Calculated results with some random noise added

[approximate HSE06] monoclinic HfO2 (P21/c), Cu interstitial: +2/+1 charge-state transition energy above the VBM = 2.03 eV
[approximate HSE06] 4H-SiC, Ti on Si's site next to a vacancy of Si (remark: Ti_Si–v_Si can rearrange into a lower defect): location of ε(-2/-3) above the valence band edge = 2.59 eV
[approximate HSE06] α-Al2O3, C_O-Ca_Al pair (remark: the host may rearrange around C_O–Ca_Al(+2); the host may rearrange around C_O–Ca_Al(+3)): ε(+3/+2) referenced to the valence band edge = 2.65 eV
[approximate HSE06] tetragonal SnO, nearest-neighbour configuration of In substituting for Sn and substitutional In on the Sn site: E(0/-1) − E_VBM = 0.24 eV
[approximate HSE06] HfZrO4 (Pc), F on O's site, an ordered alloy: transition level above valence band (0/-1) = 5.64 eV
[approximate HSE06] monoclinic ZrO2 (P21/c), vacancy of O next to interstitial H (remark: the atom fills the vacancy): transition level above valence band (+1/0) = 5.28 eV
[approximate DFT (r2SCAN)] SiGe (F-43m), vanadium migration by the interstitial mechanism, ordered zinc-blende, charge +2, unpaired electrons: 3: 3D migration barrier = 2.03 eV
[approximate HSE06] wurtzite AlN, gallium replacing an aluminum atom paired with a V_Al vacancy (remark: Ga_Al–v_Al can rearrange into a lower defect; v_Al can rearrange into a lower defect): binding energy of the pair in charge state 0 = 0.1 eV
[approximate HSE06] bixbyite Y2O3, complex of the Hf_Y substitutional defect and a vacancy left by a missing O atom at nearest-neighbour separation: +2/+1 ionization level above the VBM = 4.05 eV
[approximate HSE06] wurtzite GaN (P63mc), Ca on Ga's site next to a vacancy of N: binding energy at E_F = the valence band's top = 1.92 eV
[approximate HSE06] diamond cubic Si (Fd-3m), first-neighbour pair formed by Al at a site normally held by Si and one Sn atom in place of a host Si atom (remark: Al_Si–Sn_Si(+1) may not be converged; Al_Si–Sn_Si(0) may not be converged; at or just beyond a band edge in HSE06): position of the +1/0 level above the VBM = 0.29 eV
[approximate HSE06] h-BN (P63/mmc), vacancy on the B sublattice adjacent to N at a site normally held by B (remark: the host may rearrange around N_B–v_B(-3); N_B–v_B(-3) may not be converged): ε(-2/-3) referenced to the valence band edge = 5.28 eV
[approximate HSE06] α-quartz SiO2, Mg at a site normally held by Si in the first coordination shell of Li at an interstitial site: ε(0/-1) − E_V = 1.92 eV
[approximate HSE06] β-Ga2O3, complex of Mg on the Ga site and Zn substituting for Ga (remark: the host may rearrange around Mg_Ga–Zn_Ga(+1)): binding energy with the Fermi level at the host's own trapped hole's level = 0.06 eV
[approximate HSE06] InGaZnO4 (P2/m), extra, interstitial F atom beside substitutional Si on the Ga sublattice, an ordered alloy (remark: Si_Ga–F_i(0) can rearrange into a lower defect; Si_Ga–F_i can rearrange into a lower defect; F_i can rearrange into a lower defect): pair binding energy at total charge 0 = 0.56 eV
[approximate HSE06] hexagonal La2O3, nearest-neighbour configuration of Ge on the La sublattice and N on the O sublattice: binding energy of the complex formed via Ge_La(+1) + N_O(-1) → Ge_La–N_O(0) = 0.76 eV
[approximate r2SCAN] Ge (Fd-3m), N migration by the vacancy mechanism, diamond-cubic, on Ge's site, paired with a vacancy of Ge, charge -1 (remark: At the lowest form or the saddle a carrier is only weakly bound, and spreads over much of the supercell): migration barrier (in all three dimensions) = 2.25 eV